Crystal	Space group	Case	Theory	Remark	Result
Ti4AlSe8	F-43m	-	ML-hybrid DFT (HSE06)	-	estimated energy band gap 0.9 eV
Sn3Ge2	R-3m	-	ML-DFT (r2SCAN)	-	enthalpy of formation 0.1 eV/atom
Hg2CdMgSe4	C2/m	-	ML-DFT (r2SCAN)	-	enthalpy of formation -0.6 eV/atom
amorphous Ta49La21Zr21Te9 oxide	-	-	ML-DFT (r2SCAN)	a learned potential made the glass	static k value 21
CoMn2Ba2F12(001)	Cm	from the bulk band edges	ML-r2SCAN+U	-	VBM depth below vacuum 6.3 eV
CdRh2Sc	Fm-3m	-	ML-DFT (r2SCAN)	-	K0 154 GPa
Ga12SiGe2	P321	-	ML-DFT (r2SCAN)	-	enthalpy of formation 0.1 eV/atom
rhodium ditelluride/1L h-BN	-	-	ML-r2SCAN+rVV10 with HSE06 band edges	this method failed a lab check	electron injection barrier 3.8 eV
Hg2BeSe2S(100)	Cmc21	-	ML-r2SCAN+rVV10	-	VBM depth below vacuum 5.8 eV
MgIn2Se4	I-4	As on Se's site	an ML model of the study of a defect (r2SCAN+rVV10, against HSE06's band edges, with one trapped carrier's self-interaction removed)	further charges may be stable	E_f(defect) at EF = (EV + EC)/2 for the most favorable chemical potentials 1.3 eV
amorphous Si0.57Zr0.21Ca0.14Zn0.08O1.78	-	-	ML-r2SCAN+rVV10	a learned potential made the glass	energy of formation from the elements -3.1 eV/atom
Ni9Al	P4/m	(210) surface	ML-DFT (r2SCAN)	-	WF 4.6 eV
Co2Rb6O7	P21/c	-	ML-r2SCAN+U	-	enthalpy of formation -1.4 eV/atom
Ta2SrRb2O7	I4/mmm	at 300 K	ML-DFT (r2SCAN)	-	isotopically pure lattice thermal conductivity 5 W/(m K)
Er2SiO5	P21/c	(110) surface	ML-DFT (r2SCAN)	4f levels left out	VBM depth below vacuum 6.7 eV
yttrium platinum antimonide (110) [F-43m]/Ga3PO7(11-20) [R3m] interface	-	-	ML-r2SCAN+rVV10	this method failed a lab check	W_sep 2.4 J m⁻²
a-Zn0.8Be0.2O gate dielectric on indium arsenide	-	-	ML-r2SCAN with hybrid band edges	a learned potential made the glass; this method failed a lab check	electron tunneling barrier 1.4 eV
stack of two Al2SeS2 monolayers	-	-	ML-r2SCAN+rVV10	this method failed a lab check	work of separation W_sep 0.26 J m⁻²
hydrogen in silver at 700 K	-	-	ML-DFT (r2SCAN)	-	free energy of grain boundary segregation 0.0 eV
silicon(110) with a Zr3Au overlayer, with interfacial Au	-	-	ML-r2SCAN with HSE06 band edges	this method failed a lab check	electron injection barrier 0.4 eV
Ga3LiAs2Se2	R3	-	ML-GW (G₀W₀@r2SCAN)	-	estimated energy band gap 2.0 eV
Mo4AlV4	Immm	-	ML-DFT-PBEsol	-	rigidity modulus 79 GPa
Cu4Sr3Te4	P63/mmc	-	ML-HSE06+D3	-	estimated energy band gap 1.1 eV
amorphous Hf0.85Sr0.15Ox	-	-	ML-r2SCAN+rVV10	a learned potential made the glass	mass density 8.7 g cm⁻³
InAs0.5625Sb0.4375/Al0.75Ga0.25Sb interface on a (001) In0.1875Al0.8125Sb substrate	-	-	ML-HSE06 + SOC	this method failed a lab check	ΔEc (second layer relative to the first layer) 1.2 eV
Pnma YScO3(100) on P-43n Ag3PO4(110)	-	-	ML-r2SCAN+rVV10	this method failed a lab check	W_sep 1.3 J m⁻²
Rh7Hf2(20-1)	C2/m	-	an ML model of the study of adsorption in HSE06 (starting from r2SCAN's structures)	-	HSE06 adsorption energy of Cl -1.9 eV
amorphous Si0.75Sn0.15Hf0.1Ox	-	-	ML-r2SCAN with HSE06's shift	a learned potential made the glass; this method failed a lab check	estimated Tauc gap 5.1 eV
gallium arsenide (100) with an yttrium dodecaboride overlayer	-	-	ML-r2SCAN with HSE06 band edges	this method failed a lab check	electron injection barrier 0.5 eV
ScOF (scandium oxyfluoride)	R-3m	(0001) surface	ML-r2SCAN+rVV10	-	VBM depth below vacuum 7.7 eV
RbFr3TeP3H8	Pc	-	ML-r2SCAN+rVV10	-	average electron effective mass 0.5 m_0
MgGa2Se4 (magnesium gallium selenide)	P-42m	at 300 K	ML-r2SCAN+rVV10	-	isotopically pure lattice thermal conductivity 10 W/(m K)